Estimates for ideal, clean interfaces

Q: What does ML-predicted r2SCAN+rVV10 give for cubic TaIr₃(100) covered by cubic Co₂MnGa(110)?
A: The work of separation (WoS) is 5.39 J m⁻².

Task: estimate the ML-predicted r2SCAN+rVV10 result for WC-type MoP(0001) covered by body-centered tetragonal In(001).
Answer: work of separation (WoS) 3.2 J m⁻²

Q: What does ML-predicted r2SCAN+rVV10 give for cubic SrS(100) covered by tetragonal TiAlN₂(001) [rock salt (100)] (remark: this method failed a lab check: work of separation)?
A: The work of separation (WoS) is 0.81 J m⁻².

Task: estimate the ML-predicted r2SCAN+rVV10 result for the Re(0001)–SiO₂(0001) (quartz type) interface (remark: this method failed a lab check: a work of adhesion's change between two substrates).
Answer: interfacial cleavage energy 0.35 J m⁻²

Q: What does ML-predicted r2SCAN+rVV10 give for cubic TiN(100) covered by cubic PtSn₂(110)?
A: The work of separation (WoS) is 1.03 J m⁻².

Task: estimate the ML-predicted r2SCAN+rVV10 result for the Ti(0001)–rutile-type RuO₂(101) interface (remark: this method has passed no lab check, and failed one on pairs that react).
Answer: interfacial cleavage energy 7.08 J m⁻²

Q: What does ML-predicted r2SCAN+rVV10 give for Pm-3m NiAl(110) on Cmcm CaAg(010)?
A: The work of separation (WoS) is 1.86 J m⁻².

Task: estimate the ML-predicted r2SCAN+rVV10 result for orthorhombic ScGe(001) covered by cubic HfB₁₂(110).
Answer: work of separation (WoS) 3.14 J m⁻²